Surrogate-model predictions

estimated HSE06 gives the C_O-Ge_Ga complex in β-Ga2O3 (remark: shallow levels aren't counted) a thermodynamic charge transition level (0/-1) from the valence band of 3.26 eV.
ML-estimated HSE06 gives Sn on Ga's site next to interstitial Be in wurtzite GaN a complex binding energy for total charge +1 of 0.06 eV.
ML-predicted HSE06 gives a complex of a C atom occupying an In site and a N atom occupying an O site in c-In2O3 a binding energy (positive if they attract) (C_In(+1) + N_O(+3) → C_In–N_O(+4)) of 2.02 eV.
ML-predicted HSE06 gives F substituting for O and an extra Na atom between lattice sites side by side in cubic Sc2O3 (space group Ia-3) a defect-pair binding energy for F_O(-1) + Na_i(+1) → F_O–Na_i(0) of 0.73 eV.
ML-estimated HSE06 gives a nearest-neighbor pair of zinc substituting for indium and carbon on the indium site in zinc-blende InP (space group F-43m) an association energy for C_In(+1) + Zn_In(-1) → C_In–Zn_In(0) of 0.33 eV.
surrogate HSE06 predicts that the As_O-Mg_Hf pair in o-HfO2 (space group Pca21) has a binding energy with the Fermi level at the conduction band's bottom of -0.22 eV.
ML-HSE06 gives an extra K atom between lattice sites in the first coordination shell of the Ta_Zr substitutional defect in monoclinic ZrO2 (remark: shallow levels aren't counted) an energy of the +1/0 transition above the valence band top of 4.97 eV.
ML-predicted HSE06 gives Te on C's site next to interstitial F in C (space group Fd-3m) a neutral-state association energy of 5.06 eV.
surrogate HSE06 gives one C atom in place of a host O atom next to N substituting for O in rutile GeO2 an energy released by the reaction C_O(+1) + N_O(0) → C_O–N_O(+1) of 2.55 eV.
ML-estimated HSE06 predicts that Zr replacing a Si atom next to an O_i interstitial in β-Si3N4 (space group P63/m) has a binding energy for Zr_Si(0) + O_i(-2) → Zr_Si–O_i(-2) of 1.25 eV.
surrogate HSE06 predicts that the interstitial Ca atom in the +2 charge state in SiC (space group P63mc) (4H) has a migration energy of 2.42 eV.
surrogate r2SCAN predicts that diffusing Te interstitials in the +6 charge state in SnO2 (rutile) has a long-range migration barrier of 1.96 eV.
estimated r2SCAN gives Sn on Ag moving with a neighbouring V_Ag in Ag (fcc) a migration barrier of 0.61 eV.
surrogate HSE06 gives the 1NN complex of one Zn atom in place of a host Si atom with substitutional C on the Si site in α-quartz SiO2 a binding energy (positive if they attract) (C_Si(0) + Zn_Si(-1) → C_Si–Zn_Si(-1)) of 1.12 eV.
ML-predicted HSE06 gives As on the N site paired with Ga replacing an Al atom in wurtzite AlN a complex binding energy for total charge +1 of 0.19 eV.
ML-estimated r2SCAN predicts that Br_int [+3] in rutile TiO2 has a migration barrier of 1.21 eV.
ML-predicted HSE06 gives a vacant Si site in the first coordination shell of the Cu interstitial in silicon a binding energy evaluated at the conduction band's bottom of 1.92 eV.
surrogate r2SCAN predicts that Li_Ni with a neighbouring V_Ni in Ni (space group Fm-3m) (fcc) has a migration barrier of 1.12 eV.
estimated HSE06 predicts that substitutional Na on the La sublattice next to an Al atom at an interstitial site in rhombohedral LaAlO3 (space group R-3c) has a binding energy of the neutral pair of 10.58 eV.
estimated r2SCAN gives the +1 state of I in interstitial configuration in Cu2O (space group Pn-3m) (cuprite) a rate-limiting migration barrier of 0.38 eV.
surrogate HSE06 gives Sc on Hf's site next to Y on Hf's site in HfZrO4 (space group Pc) (an ordered alloy) (remark: shallow levels aren't counted) an energy of the +1/0 transition above the valence band top of 0.56 eV.
ML-estimated HSE06 predicts that Au_i with charge +1 in BN (space group F-43m) (zinc-blende) has a migration barrier of 1.33 eV.
ML-predicted HSE06 predicts that C on W's site next to Ga on W's site in bulk 2H-WSe2 (remark: shallow levels aren't counted) has a position of the +1/0 level above the VBM of 0.02 eV.
ML-HSE06 predicts that the V_Si defect immediately neighbouring the Li-on-Zr substitution in zircon (ZrSiO4) (remark: shallow levels aren't counted) has a +1/0 thermodynamic level below the CBM of 5.77 eV.
ML-predicted HSE06 gives the Sr_Cd substitutional defect and Fe occupying one Cd site side by side in zinc-blende CdTe a binding energy with the Fermi level at the conduction band's bottom of 0.13 eV.
ML-r2SCAN gives Ru migration by the interstitial mechanism in Y3Al5O12 (space group Ia-3d) (garnet, charge +2) a migration enthalpy of 1.27 eV.
ML-predicted HSE06 predicts that the nearest-neighbour pair of substitutional Y on the Si site and a single P atom replacing Si in Si2N2O (space group Cmc21) (remark: shallow levels aren't counted) has a thermodynamic +1/0 level above the valence band of 0.74 eV.
ML-HSE06 gives a complex of O at an interstitial site and one Cl atom in an interstitial position at nearest-neighbour separation in α-Al2O3 (space group R-3c) (remark: shallow levels aren't counted) a location of ε(0/-1) above the valence band edge of 3.91 eV.
estimated HSE06 gives the Ta_W-K_i complex in tungstenite (WS2) (space group P63/mmc) a binding energy (Fermi level at the conduction band's bottom) of 0.47 eV.
estimated HSE06 predicts that Li on Be's site next to W on Be's site in wurtzite BeO (remark: shallow levels aren't counted) has a transition level above valence band (+1/0) of 5.32 eV.
estimated HSE06 predicts that interstitial Y diffusion in ZnO (space group P63mc) (wurtzite, charge +3) has a migration barrier of 1.18 eV.
surrogate r2SCAN gives the interstitial Ru atom, q = +4 in zinc-blende ZnTe an activation energy for migration of 1.34 eV.